Estimates for ideal, clean interfaces

We ran ML-predicted r2SCAN+rVV10 on the orthorhombic Cu2GeTe3(101)/cubic Ir(111) interface and found that its work of separation is 2.45 J/m².

When P4/mbm Nb3Si2(100) on Fm-3m ErSb(100) is calculated with ML-predicted r2SCAN+rVV10, the work of separation is 2.06 J/m².

When the cubic LuPd(100)/cubic PtSn2(110) interface is calculated with ML-predicted r2SCAN+rVV10, the work of separation is 2.59 J/m².

When the C15 YRh2(111)/bcc Na(110) interface is calculated with ML-predicted r2SCAN+rVV10, the work of separation is 1.35 J/m².

We ran ML-predicted r2SCAN+rVV10 on the orthorhombic Pd7Se4(010)/CaCu5-type ThIr5(10-10) interface and found that its work of separation is 3.14 J/m².

We ran ML-predicted r2SCAN+rVV10 on the cubic LaPb3(100)/orthorhombic Cs2P3(001) interface (remark: this method failed a lab check: work of separation) and found that its work of separation is 0.36 J/m².

When the cubic LaNi2(100)/orthorhombic CuTe(001) interface is calculated with ML-predicted r2SCAN+rVV10, the work of separation is 1.64 J/m².

When the hexagonal SrPd5(10-10)/trigonal ThCu2P2(0001) interface is calculated with ML-predicted r2SCAN+rVV10 (remark: this method failed a lab check: work of separation), the work of separation is 2.48 J/m².

When Fm-3m Cu(111) on Fddd Sc2S3(001) is calculated with ML-predicted r2SCAN+rVV10 (remark: this method failed a lab check: work of separation), the work of separation is 1.13 J/m².

We ran ML-predicted r2SCAN+rVV10 on the tetragonal TiAl(001)/cubic SrO(100) interface (remark: this method failed a lab check: work of separation) and found that its work of separation is 1.32 J/m².

We ran ML-predicted r2SCAN+rVV10 on the wurtzite-stannite Cu2MgSiSe4(010)/orthorhombic YCuS2(100) interface and found that its work of separation is 0.75 J/m².

We ran ML-predicted r2SCAN+rVV10 on the tetragonal Ti3Ge(101)/MAX-phase Ti2AlN(0001) interface and found that its work of separation is 4.05 J/m².